A fitted model's guesses (not first-principles results).

[ML-r²SCAN+U] Al1 Cr2 Na3 O6 (C2/m) (remark: without LO-TO splitting): highest zone-center phonon frequency = 641 cm-1
[ML-r²SCAN+rVV10 with HSE06 band edges] R3c LiTaO3(11-20) covered by I4/mmm ZrH2(101) (remark: this method failed a lab check): electron barrier = 0.74 eV
[ML-HSE06 + spin-orbit coupling] Hg0.5625Zn0.1875Cd0.25Te/Zn0.125Cd0.875Se0.25Te0.75 on CdTe(110) (remark: this method failed a lab check): hole barrier from the first layer into the second = 0.33 eV
[ML-r²SCAN+rVV10 with HSE06 band edges] Ta2Se/MoSSe monolayer (Se side down) junction (remark: this method failed a lab check): electron barrier = 0.41 eV